Values estimated by a neural network for materials that may not exist (not first-principles results).

We ran ML-r²SCAN on Al₁₆Fe₁₈LaY₃(311) surface in P-43m and found that its work function Φ is 3.73 eV.
When Pm-3m ErMg(110) on F-43m BN(110) is calculated with ML-r2SCAN+rVV10 with HSE06 band edges (remark: this method failed a lab check; 4f levels left out), the n-SBH is 2.82 eV.
When amorphous AlYO3 on GaN is calculated with ML-r2SCAN with hybrid band edges (remark: a learned potential made the glass; this method failed a lab check), the electron barrier from GaN into AlYO₃ is 1.90 eV.
We ran ML-r2SCAN and HSE06 on MgO₃₆Si₈Ti₈V₃ in C2 and found that its static εr is 12.5.
We ran ML-HSE06 on Mn₂O₃Pb in Immm and found that its formation energy from the elements is -1.55 eV atom⁻¹.
When Li on Mg's site in MgSnP2 in I-42d is calculated with an ML model of the study of a defect (r2SCAN, against HSE06's band edges) (remark: further charges may be stable), the defect formation energy (DFE) with EF at the center of the band gap, under defect-favoring growth conditions is 0.79 eV.
When As₂S₁₀Si₉(001) surface in C222₁ is calculated with ML-r²SCAN, the surface energy is 0.03 J m-2.
When CoAl(110)/rhombohedral trifluoride-type AlF₃(11−20) is calculated with ML-r2SCAN+rVV10 with HSE06 band edges, the n-SBH is 2.31 eV.
We ran ML-r²SCAN on Al₆Ni₄TiZn in P4/mmm and found that its electron-phonon resistivity at 300 K is 14.5 uOhm cm.
When As on Cr's site in AgBa2CrO4 in I-42m is calculated with ML-HSE06 (remark: further charges may be stable), the E(+1/0) - E_VBM is 1.70 eV.
When In₂Rh₃Zn₂ in P4/mmm is calculated with ML-r²SCAN, the formation energy from the elements is -0.46 eV atom⁻¹.
We ran ML-r2SCAN+rVV10 on CuS₅Zn₄ in I-4 and found that its rigidity modulus is 25.7 GPa.
When Ir₆Sc₅Sn in Immm is calculated with ML-r²SCAN, the formation energy from the elements is -0.97 eV atom⁻¹.
We ran ML-r²SCAN on the (100) surface of TiC in Fm-3m and found that its r2SCAN Ead(H₂O) is -0.50 eV.
When Ca0.5Pb0.5TiO3/LaAlO3 on KTaO3(001) is calculated with an ML model of a dielectric-dependent hybrid + spin-orbit coupling (remark: this method failed a lab check), the hole barrier from Ca₀.₅Pb₀.₅TiO₃ into LaAlO₃ is 1.19 eV.
When S₅₆Te₂₀Ge₁₂La₁₂ glass is calculated with an ML model of a learned potential, the volumetric mass density is 3.99 g/cm³.
When AgIn₃Sc₄ in P4/mmm is calculated with ML-r²SCAN, the ωp is 3.52 eV.
When a film of AuSn(10-11) on hexagonal ZnS(10-10) [4H polytype] is calculated with ML-r2SCAN+rVV10 with HSE06 band edges (remark: this method failed a lab check), the n-SBH is 1.74 eV.
We ran ML-r²SCAN on Cu₂Se₂SiTe₂Zn in C2 (temperature: 300) and found that its isotope-pure κph at T = 300 K, averaged over directions (BTE, r2SCAN) is 5.9 W/(m·K).
We ran ML-r²SCAN on amorphous Si77Ta19Sr4 oxide (remark: a learned potential made the glass) and found that its energy of formation per atom is -2.94 eV atom⁻¹.
We ran ML-HSE06 on As₄Mg₃Rb₂Si in C222 and found that its estimated energy gap is 1.68 eV.
We ran ML-r²SCAN on the crystalline Ti₃Pt–a-ZrO₂ interface, interfacial oxygen 4.5 nm⁻² (remark: a learned potential made the glass) and found that its work of separation W_sep without relaxation is 4.36 J m-2.
When Tl in Ag at 850 K is calculated with ML-r²SCAN, the free energy change per solute atom on segregation from the bulk to grain boundaries is -0.23 eV.
When Al₀.₅₉La₀.₂₆Y₀.₀₉Hf₀.₀₆O₀.₄₄N₀.₇₂ glass is calculated with ML-r2SCAN+rVV10 (remark: a learned potential made the glass), the ΔE_form is -2.19 eV atom⁻¹.
We ran ML-r²SCAN on Pd₉Sn₂Y in P4/mmm and found that its K0 is 156 GPa.
We ran ML-r²SCAN on Si₀.₅₉Al₀.₂₉Ta₀.₁₂O₁.₁₇N₀.₅ glass (remark: a learned potential made the glass) and found that its static relative permittivity is 7.7.
We ran ML-r²SCAN on Al₂Mn₁₅Sm₂(10-11) surface in R-3m and found that its work function Φ is 3.48 eV.
When Pd₇Pt₇Rh₂Ti₁₇Zn₃ in P4mm is calculated with ML-r²SCAN, the ωp is 3.11 eV.
We ran ML-HSE06 on BaSc2Se4 in Pnma and found that its estimated energy gap is 1.76 eV.
We ran ML-r2SCAN+rVV10 on LiMoS2 in P-1 and found that its effective mass of electrons is 1.06 m₀.
When Co₂HfMnRh₂Sn₂ in P4mm is calculated with ML-r²SCAN, the estimated energy gap is 0.00 eV.
We ran ML-r²SCAN on a neutral O vacancy in ZrO2 in Pbca (O-rich) and found that its E_form is 6.36 eV.